Q: What does ML-r2SCAN+U give for CuMnO12Sb4 (C2, #5)?
A: The electron effective mass m* is 3 mₑ.

Task: estimate the ML-r2SCAN, quasi-harmonic to first order result for As2HfY (R-3m, #166).
Answer: average linear CTE at 300 K (r2SCAN) 10 ppm/°C

Q: What does ML-DFT (r2SCAN) give for BeCu4Y (P-6m2, #187)?
A: The bulk resistivity at room temperature is 15 μΩ cm.

Q: What does an ML model of the study of a defect (r2SCAN, against HSE06's band edges) give for vanadium on the germanium site in Gd12GeO20 (I23, #197) (remark: further charges may be stable)?
A: The energy of formation of the defect with the Fermi energy at the gap centre, in the growth limit that favours it is -0.7 eV.

Task: estimate the ML-hybrid DFT (HSE06) result for amorphous Ge9Ga16S75 (remark: a learned potential made the glass).
Answer: predicted gap without tail states 2.5 eV

Task: estimate the ML-DFT (r2SCAN) result for glassy Fe-B-Co (20 at.% B and 6 at.% Co, balance Fe) (remark: a learned potential made the glass).
Answer: ρ 7.4 g/cc

Q: What does ML-r2SCAN+rVV10 give for Rh2RuS4 (C2/m)?
A: The G-modulus is 86 GPa.

Q: What does ML-r2SCAN+rVV10 give for the TiAl-terminated Ti3AlN(111)/CuPd(110) interface (remark: this method failed a lab check)?
A: The interface separation energy is 4.7 J/m^2.

Task: estimate the ML-DFT (r2SCAN) result for a neutral iron monovacancy in FeRh2Tc5 (Amm2, #38) (μ_Fe at the Fe-rich limit).
Answer: E_f 2.3 eV

Q: What does ML-r2SCAN+rVV10 give for Te-Se-Sb-As glass (20 at.% Se, 17 at.% Sb and 5 at.% As, balance Te) (remark: a learned potential made the glass)?
A: The elastic modulus is 20 GPa.

Task: estimate the ML-DD-RSH-CAM result for europium on the mercury site in Ca3Hg7Mo3Se15 (P-1, #2) (remark: further charges may be stable).
Answer: (1+/0) CTL above the VBM 0.8 eV

Q: What does ML-HSE06 + SOC give for the AlAs0.125Sb0.875/In0.375Al0.625As0.875Sb0.125 heterojunction (substrate: InP(001)) (remark: this method failed a lab check)?
A: The ΔE_v (first layer relative to the second layer) is 0.5 eV.